According to ML-r²SCAN, a neutral Ge vacancy in Y5Ge3 in P6_3/mcm, hexagonal (Ge-rich regime) has a ΔEf of 3.7 eV.